Approximate values: calculated results with some random noise added.

Our approximate HSE06 hybrid DFT estimate of the (0/-1) charge transition level above the VBM for a F-on-O substitution neighboring a F-on-O substitution in theta-Al$_2$O$_3$ is about 6.7 eV.
The approximate HSE06 + SOC data give the segregation energy with respect to a bulk site for Si-site B at the junction of amorphous Ti$_{0.62}$(Si,Ge)0.38 with Si$_{0.5}$Ge$_{0.5}$ (sample no. 1, layer 3, site no. 1, local environment: 2 Ge, 2 Si) as about -0.13 eV.
Using approximate dielectric-dependent hybrid + SOC, we find that the conduction band offset ΔE$_c$ (positive if lower in β-Al$_{0.75}$In$_{0.5}$Ga$_{0.75}$O$_3$) for the interface of β-Al$_{0.75}$In$_{0.5}$Ga$_{0.75}$O$_3$ with β-Ga$_2$O$_3$ on a ($\bar{2}$01) β-Al$_{0.75}$In$_{0.5}$Ga$_{0.75}$O$_3$ substrate is about -0.13 eV.
System: an Y-on-Al substitution neighboring a N-on-O substitution in α-Al$_2$O$_3$ (remark: N_O–Y_Al(+4) may not be converged; the host may rearrange around N_O–Y_Al(+3); the host may rearrange around N_O–Y_Al(+4)); functional: approximate PBE0; (+4/+3) charge transition level above the VBM: about 1.1 eV.
Approximate HSE06 hybrid DFT | Hf on Al's site next to a vacancy of O in rhombohedral LaAlO3 (R-3c) | (+2/+1) charge transition level below the CBM | about 1.6 eV
The approximate r2SCAN meta-GGA result for the ΔE relative to the closest pair (lowest found, q = +3, d = 4.34 Å) of an O monovacancy neighboring a Si-on-In substitution in cubic In$_2$O$_3$ is 1.2 eV.
The short answer is that the approximate HSE06 hybrid DFT (-1/-2) charge transition level below the CBM for F in an interstitial position neighboring the C self-interstitial in 4H-SiC (P6$_3$mc) is 0.10 eV.
[approximate r2SCAN meta-GGA] The grain boundary segregation free energy for Ni in Ru at 700 K is -0.45 eV.
The value we adopt for the approximate r2SCAN meta-GGA migration energy (E$_m$) for three-dimensional transport of migration of the Ta$_{\mathrm{Zr}}$–V$_{\mathrm{Zr}}$ pair in rock-salt ZrN is about 4.46 eV.
Applied to MgGa$_2$ on GaP(001) (remark: this method failed its lab check), approximate r2SCAN with HSE06 band edges gives the n-SBH as 1.07 eV.
Evaluating the valence band offset ΔE$_v$ (positive if lower in Hf$_{0.7}$Al$_{0.3}$O$_{1.35}$N$_{0.34}$) for Hf$_{0.7}$Al$_{0.3}$O$_{1.35}$N$_{0.34}$ on Si (remark: a learned potential made the glass; this method failed its lab check) with approximate r2SCAN with hybrid band edges gives 2.9 eV.
For an Al-on-La substitution in A-type La$_2$O$_3$, approximate HSE06 hybrid DFT gives the (+1/0) charge transition level below the CBM as 4.23 eV.
For reference, the approximate r2SCAN meta-GGA (-2/-3) charge transition level above the VBM for a Zr-on-Al substitution neighboring a Cl-on-O substitution in α-Al$_2$O$_3$ (remark: Cl_O–Zr_Al(-2) has rearranged away from the named sites; the host may rearrange around Cl_O–Zr_Al(-2); some electrons of Cl_O–Zr_Al(-3) may be the host's own) is about 7.36 eV.
What does approximate r2SCAN+rVV10 with HSE06 band edges give for the valence band offset ΔE$_v$ (positive if lower in WSeS) of the WSeS/ZrSeS vdW heterojunction (remark: this method failed a lab check: barrier for holes)? about 0.2 eV.
Approximate r2SCAN (VASP, relaxed) change in electron barrier height (ΔΦ$_B$,n) for a-Ti$_{0.50}$Si$_{0.50}$/Si contact sample #3 with Si-site C in the film (site #3, neighbors 5 × Ti, 2 × Si): about 0.20 eV.
